# Neural-network predictions (not simulated directly)

a-Ge0.94Mg0.06O1.293N0.431 was studied in ML-r²SCAN (remark: a learned potential made the glass), where its estimated band gap including tail states equals 2.65 eV. Within ML-HSE06, amorphous Ta46S43Sr11 oxynitride with 22% N (remark: a learned potential made the glass) is found to have an estimated band gap including tail states of 3.48 eV. a-(Al2O3)0.363(TiO2)0.4(La2O3)0.119(SiO2)0.119 was studied in ML-HSE06 (remark: a learned potential made the glass), where its estimated band gap including tail states equals 4.67 eV. a-As44Te50Se6 (at.%) was studied in ML-r2SCAN+D3 (remark: a learned potential made the glass), where its estimated electronic gap not counting tail states equals 1.05 eV. Within ML-HSE06, a-Ge14As20Se66 (at.%) (remark: a learned potential made the glass) is found to have an estimated electronic gap not counting tail states of 2.34 eV. Within ML-HSE06, a-Sb30Te32S38 (at.%) (remark: a learned potential made the glass) is found to have an estimated electronic gap not counting tail states of 1.43 eV. Within ML-r²SCAN, amorphous Si46Y32Al22 oxide (remark: a learned potential made the glass) is found to have an estimated band gap including tail states of 4.62 eV. Within ML-HSE06, amorphous Ga14S86 (remark: a learned potential made the glass) is found to have an estimated electronic gap not counting tail states of 2.46 eV.